Estimated by a model fitted to DFT

Compound; Theory; Remark; W_sep [J m⁻²]
Ti3AlC (100) [Pm-3m]/ZnGeAs2 (110) [I-42d]; estimated r2SCAN+rVV10; this method failed a lab check: work of separation; 2.22
Ca(111) on Si-ended CoSi(111) (FeSi structure); estimated r2SCAN+rVV10; this method has passed no lab check, and failed one on pairs that react; 2.61
MoP (10-10) [P-6m2]/CdTe (111)A [F-43m]; estimated r2SCAN+rVV10; this method failed a lab check: work of separation; 0.65
Mo2GaC (0001) [P6_3/mmc]/MgCu2 (100) [Fd-3m]; estimated r2SCAN+rVV10; -; 3.51
La (111) on KMgF3 (110) (cubic perovskite structure); estimated r2SCAN+rVV10; this method failed a lab check: a work of adhesion's change between two substrates; 0.73
K2Se3 (100) [Cmc2_1]/SiC (110) [F-43m]; estimated r2SCAN+rVV10; -; 1.02
SrSnO3 (101) [Pnma]/Cs2TeBr6 (100) [Fm-3m]; estimated r2SCAN+rVV10; -; 0.28
Ag(001) on ZrO2(001) (baddeleyite structure); estimated r2SCAN+rVV10; this method failed a lab check: a work of adhesion's change between two substrates; 0.8
V3B2 (100) [P4/mbm]/SrN6 (001) [Fddd]; estimated r2SCAN+rVV10; this method failed a lab check: work of separation; 2.49
V3Si (111) [Pm-3n]/WC (11-20) [P-6m2]; estimated r2SCAN+rVV10; -; 4.95
Ti3AlC (110) [Pm-3m]/As2Se3 (010) [P2_1/c]; estimated r2SCAN+rVV10; this method failed a lab check: work of separation; 3.39
Ag3Sn (001) [Pmmn]/Li2PdO2 (001) [Immm]; estimated r2SCAN+rVV10; this method failed a lab check: work of separation; 0.55
Pd13Te3 (100) [Fd-3m]/NiSb2 (101) [Pnnm]; estimated r2SCAN+rVV10; -; 2.34
P-3m1 ZrS2(0001) on Fm-3m BaF2(111); estimated r2SCAN+rVV10; -; 0.25
P6/mmm ScB2(10-11) on Pnma Mg2SiO4(100); estimated r2SCAN+rVV10; this method failed a lab check: work of separation; 1.19
Ta (111) [Im-3m]/InP (111)B [F-43m]; estimated r2SCAN+rVV10; this method failed a lab check: work of separation; 3.83